Wherever a method is named below, the value is a machine-learned estimate of what it would give, not a calculation or measurement. Some random noise has been added.

Property: E_bind (neutral defects, positive means attraction); system: Hf in an interstitial position next to a missing S atom in zinc-blende ZnS; estimated HSE06 value: 2.52 eV.
What does estimated r2SCAN give for the best-site segregation energy of oxygen at an interstitial site at the interface of Ge(001) with an overlayer of Mo (remark: an idealized interface)? about -1.0 eV.
If you need the film-substrate work of separation (including relaxation, with the impurity remaining on the surface where it is more stable) for the In(101)-on-YF₃(111) (β-YF3 structure) interface carrying an amount of oxygen equivalent to 0.69 ML (remark: this method failed a lab check: a work of adhesion's change between two substrates), estimated r²SCAN+rVV10 gives 1.2 J m⁻².
System: tantalum at an interstitial site at the PtSi (MnP type)/SiGe(110) interface (remark: an idealized interface); functional: estimated r2SCAN; bulk-to-interface segregation energy: -2.4 eV.
Estimated HSE06 puts the association energy (energy released on pairing) for neutral defects for an interstitial Ru atom complexed with a substitutional Mg impurity (Ru_i–Mg_C) in diamond (C) at about 8.30 eV.
For a system consisting of an interface between Zn (hcp) and Si(110) containing the gold interstitial (remark: an idealized interface), the estimated r2SCAN segregation energy per atom (most stable interface position minus a position inside the semiconductor) is -3.4 eV.
We consider the hydrogen interstitial at the boundary between Si(001) and a film of Ta₂AlC (remark: an idealized interface), for which the estimated r2SCAN segregation energy (minimum dopant energy over interface sites minus its energy within the semiconductor) is -1.3 eV.
As for the vacancy-centred SSb3V cluster in diamond cubic Si, the vacancy-dopant cluster binding energy (amount by which the neutral cluster lies below all its isolated neutral parts) with estimated HSE06 comes out at 7.32 eV.
The estimated HSE06 result for the Eb for neutral defects (energy cost of separating the pair) of vanadium on Si's site next to interstitial Ni in zinc-blende SiGe (F-43m, an ordered alloy) is 0.5 eV.
System: substitutional sulfur sitting between the Cr₃Ga film and the Si(001) surface (remark: an idealized interface); functional: estimated r2SCAN; interfacial dopant segregation energy: about -1.90 eV.
Within estimated r2SCAN, the interfacial dopant segregation energy for a substitutional bismuth atom at the Si(001) face beneath a layer of BaGe (relaxed from COD 2311050) (remark: an idealized interface) comes to -1.1 eV.
Method: estimated r2SCAN; property: bulk-to-interface transfer energy (dopant energy at the best interface site minus that in the semiconductor); structure: the In_Si substitutional defect where V₃Pd meets Si(110) (remark: an idealized interface); value: about -1.6 eV.
For a C–Mn defect pair (Cᵢ–Mnᵢ) in tetragonal SnO, we find the estimated HSE06 association energy (positive if bound) for neutral defects to be about 1.8 eV.
The estimated HSE06 result for the binding energy (positive if they attract) (between neutral defects) of H_O–Cr_i in o-HfO2 (Pca21) is about 2.9 eV.
We report the estimated HSE06 binding energy (positive if they attract) (between neutral defects) for Cd on Ce's site next to interstitial Fe in ceria (CeO2) (Fm-3m) as 4.20 eV.
The short answer is that the estimated HSE06 complex binding energy (neutral pair from neutral constituents, positive if bound) for a defect pair of an interstitial Zn atom and Hf at the Al position (Zn_i–Hf_Al) in alpha-alumina (No. 167) is -0.3 eV.
